Estimates for ideal, clean interfaces

Im-3m W(111) on Fm-3m TiC(100) by estimated r2SCAN+rVV10 → interface separation energy 3.38 J/m^2
Cmce Ga(001) on I4/mmm Ca4As2O(101) by estimated r2SCAN+rVV10 (remark: this method failed a lab check: work of separation) → interface separation energy 1.25 J/m^2
tetragonal BaTiO$_{3}$ (110) on CrN (100) by estimated r2SCAN+rVV10 → interface separation energy 1.37 J/m^2
LaMg (110) on Si$_{2}$N$_{2}$O (100) by estimated r2SCAN+rVV10 (remark: this method failed a lab check: work of separation) → interface separation energy 3.59 J/m^2
SrSn (001) on Pt$_{5}$Se$_{4}$ (001) by estimated r2SCAN+rVV10 → interface separation energy 1.39 J/m^2
BaAg$_{2}$ (011) on Ta$_{2}$Te$_{3}$ (20$\bar{1}$) by estimated r2SCAN+rVV10 → interface separation energy 0.95 J/m^2
monoclinic MoO$_{2}$ (10$\bar{1}$) on Nb$_{5}$Te$_{4}$ (110) by estimated r2SCAN+rVV10 → interface separation energy 1.05 J/m^2
InBi (001) on Ir (100) by estimated r2SCAN+rVV10 → interface separation energy 3.08 J/m^2
NbRu (110) on ScPd$_{3}$ (100) by estimated r2SCAN+rVV10 → interface separation energy 4.1 J/m^2
NiAl (110)/Al-ended Ta$_{2}$AlC (0001) interface by estimated r2SCAN+rVV10 (remark: this method has passed no lab check, and failed one on pairs that react) → work of interfacial separation per unit area 3.12 J/m^2
Co$_{2}$B (101) on YCo$_{5}$ (10$\bar{1}$0) by estimated r2SCAN+rVV10 → interface separation energy 3.77 J/m^2
Sr (001)/InTaO$_{4}$ (010) interface by estimated r2SCAN+rVV10 (remark: this method failed a lab check: a work of adhesion's change between two substrates) → work of interfacial separation per unit area 2.23 J/m^2